Surrogate-model predictions

Q: What does ML-estimated r2SCAN+rVV10 give for CoAl(110) on top of Co₂MnGe(111)?
A: The work of separation per unit area is 4.32 J m-2.

Q: What does ML-estimated r2SCAN+rVV10 give for YIr₂(110) on top of NdRhO₃(100) (remark: this method failed a lab check: work of separation)?
A: The work of separation per unit area is 3.84 J m-2.

Q: What does ML-estimated r2SCAN+rVV10 give for YIr₂(100) on top of LiRhO₂(0001) (remark: this method failed a lab check: work of separation)?
A: The work of separation per unit area is 2.11 J m-2.

Q: What does ML-estimated r2SCAN+rVV10 give for TiN(110) (rock salt structure) with a Pt₃Sn(111) overlayer (remark: this method has passed no lab check, and failed one on pairs that react)?
A: The interface separation energy is 3.19 J m-2.

Q: What does ML-estimated r2SCAN+rVV10 give for Ac(111) on top of ZnSnP₂(110) (remark: this method failed a lab check: work of separation)?
A: The work of separation per unit area is 2.04 J m-2.

Task: estimate the ML-estimated r2SCAN+rVV10 result for TiAl₃(112) on top of LiGa(111).
Answer: work of separation per unit area 1.32 J m-2

Task: estimate the ML-estimated r2SCAN+rVV10 result for NiAl(110) on top of TiO₂(100) [P4₂/mnm] (remark: this method failed a lab check: work of separation).
Answer: work of separation per unit area 0.8 J m-2

Task: estimate the ML-estimated r2SCAN+rVV10 result for Immm Nb3B4(001) on P-6m2 MoC(10-10).
Answer: work of separation per unit area 5.23 J m-2

Task: estimate the ML-estimated r2SCAN+rVV10 result for Ti(0001) on top of BaAgP(101̄0) (remark: this method failed a lab check: work of separation).
Answer: work of separation per unit area 1.72 J m-2

Task: estimate the ML-estimated r2SCAN+rVV10 result for Zr₅Al₃C(101̄1) on top of Mo₂N(101).
Answer: work of separation per unit area 4.53 J m-2

Q: What does ML-estimated r2SCAN+rVV10 give for Cmcm ScSi(111) on P63/mmc Tc(10-11)?
A: The work of separation per unit area is 4.57 J m-2.

Q: What does ML-estimated r2SCAN+rVV10 give for Au(100) on top of Zr(0001)?
A: The work of separation per unit area is 4.13 J m-2.

Q: What does ML-estimated r2SCAN+rVV10 give for Ga₂AsP(001) [zincblende (100)] on top of ZnAl₂Se₄(100)?
A: The work of separation per unit area is 0.78 J m-2.

Q: What does ML-estimated r2SCAN+rVV10 give for Pd₄Se(100) on top of Ca₃WO₆(101̄) (remark: this method failed a lab check: work of separation)?
A: The work of separation per unit area is 1.3 J m-2.

Q: What does ML-estimated r2SCAN+rVV10 give for SiO₂(110) (rutile structure) with a Ba(110) overlayer (remark: this method failed a lab check: a work of adhesion's change between two substrates)?
A: The interface separation energy is 1.19 J m-2.

Q: What does ML-estimated r2SCAN+rVV10 give for TiAl₃(001) on top of Pd₄S(110)?
A: The work of separation per unit area is 4.58 J m-2.